# Output of a DFT surrogate for possibly hypothetical materials

When LiCa4Re2AgH12 [#215] is calculated with ML-DFT-r2SCAN, the electron effective mass is 1.02 m_e. We ran ML-r²SCAN+rVV10 with HSE06 band edges on Tl (0001)/wurtzite-type BeO (11−20) and found that its electron barrier is 4.36 eV. When Ba5W4O15 [#194] is calculated with ML-DFT-r2SCAN, the shear modulus is 55 GPa. We ran ML-DFT-HSE06 on a lithium substitutional on barium in dibarium trisilicate (Ba2Si3O8) [#14] (remark: further charges may be stable) and found that its transition level above valence band (0/-1) is 0.93 eV. When the copper–mercury anti-site defect pair in CuHg2AlSe4 [#129] (charge: 0) is calculated with ML-DFT-r2SCAN, the energy to exchange two nearby atoms is 0.22 eV. We ran an ML model of the study of a defect (r²SCAN+rVV10, against HSE06's band edges) on the chlorine interstitial in ZnAl2GeAs4 [#82] (remark: further charges may be stable) and found that its defect's formation energy in mid-gap, under the growth that favours it is 3.53 eV. When La3O4(NO3) [#65] is calculated with ML-DFT-r2SCAN, the hole mass is 2.18 m_e. When the NdRu2Ge2(103) surface [#139] is calculated with ML-RPBE, the adsorption energy of O by RPBE is -0.42 eV. When Pt8OsSe15 [#146] is calculated with ML-DFT-HSE06, the predicted band gap is 0.00 eV. When the Ho3CuGeS7(10-10) surface [#173] is calculated with ML-r²SCAN+rVV10, the surface energy is 0.81 J/m2. When the CaNb(BO3)2(0001) surface [#148] is calculated with ML-DFT-r2SCAN, the ionization potential is 2.49 eV. When PuSc3ZnIn7 [#160] is calculated with ML-DFT-r2SCAN, the bulk modulus is 66 GPa. We ran ML-DFT-r2SCAN on Br in Ti at 600 K and found that its free energy of segregation to grain boundaries is -0.54 eV. We ran ML-DFT-r2SCAN on K4UO2(SbO4)2 [#137] (remark: without LO-TO splitting) and found that its highest zone-center phonon is 872 cm-1. When K4Ba2SnP4 [#9] is calculated with ML-DFT-HSE06, the predicted band gap is 1.48 eV. We ran ML-DFT-PBEsol on Sc2Ge3 [#71] and found that its bulk modulus is 90 GPa.